# Approximate values from a learned model for real and hypothetical materials (not calculations)

| Compound | Theory | Result |
|---|---|---|
| hexagonal AlN(10-10) on top of cubic Ge(110) | ML-r²SCAN+rVV10 with HSE06 band edges | E<sub>c</sub>(AlN) - E<sub>c</sub>(Ge) 2.02 eV |
| orthorhombic Ca<sub>2</sub>SnO<sub>4</sub>(111) on top of cubic LiCl(100) | ML-r²SCAN+rVV10 with HSE06 band edges | E<sub>c</sub>(Ca<sub>2</sub>SnO<sub>4</sub>) - E<sub>c</sub>(LiCl) -2.89 eV |
| tetragonal SrS<sub>2</sub>(112) on top of cubic C(110) | ML-r²SCAN+rVV10 with HSE06 band edges | E<sub>c</sub>(SrS<sub>2</sub>) - E<sub>c</sub>(C) -2.15 eV |
| orthorhombic ScAlN<sub>2</sub>(010) [wurtzite (10-10)] on top of TiO<sub>2</sub>(110) [P4<sub>2</sub>/mnm] | ML-r²SCAN+rVV10 with HSE06 band edges | E<sub>c</sub>(ScAlN<sub>2</sub>) - E<sub>c</sub>(TiO<sub>2</sub>) 2.28 eV |